At the ML-r2SCAN+rVV10 level, a NaH(100)/HfTe<sub>2</sub>(0001) junction (remark: this method failed a lab check) shows a work of separation of 0.2 J/m².

According to ML-HSE06+SOC, the junction between In<sub>0.625</sub>Ga<sub>0.375</sub>As and GaAs<sub>0.8125</sub>P<sub>0.1875</sub> (substrate: GaAs(001)) (remark: this method failed a lab check) has a hole barrier from the first layer into the second of 0.3 eV.

According to ML-r2SCAN, hexagonal UPdGa in P-62m, hexagonal has a plasma frequency of 1.7 eV.

At the ML-r2SCAN level, the (121) surface of KSbS2 in P2/c (from the bulk band edges) shows an ionization energy of 4.6 eV.